Estimates, from a fitted model

ML-estimated modulus of compression [GPa]
Mg3Mo2O12Se3 (Ia-3d) | 55
InMn2Ni | 96
Mo3Sb3.73Te3.27 (Im-3m) | 96
Sr2Y(CuO2)4 | 117
EuGa2Nb2O12Tm2 | 160
SrFe2As0.7P1.3 | 75
BeGa2Se4 | 54
Cr6O12W (R-3) | 209
As6O10S | 26.7
MnS1.97Se0.03 | 64
O11Ru2TaTb3 | 179
La2P6Sb2Sn9 | 55
CuSi0.7Ge0.3 | 115
F5KPd | 22.6
La2O12Te3 (C2/c) | 100
Nb2S | 164
B4F3KNiO6 | 57
HfOSe | 129
Bi2Te2.99Se0.01 | 33.6
Eu2Ga2O7Sr (I4/mmm) | 147
Sr0.9Ca0.1B2O4 | 64
Se3Tl2 | 22.2
Cu3Se3Tl | 42.0
C2K2MnO6 | 58
CsAgSnF6 (Pbcn) | 31.8
As2Be3Se12Zn6 | 52
SrGa0.8Al0.2Si | 54
ORe3 | 352
AgH | 55
GeO4Pt | 248
IrRu1.96Co0.04 | 321
Ti3NNb | 173